orthorhombic VBi2Sb2 [Ibam] by ML-r2SCAN -> total magnetic moment per atom 0.000 μB per atom
HfCrB4 [P6/mmm] by ML-r2SCAN -> resistivity–mean free path product (ρλ) 17.9 ×10⁻¹⁶ Ω m²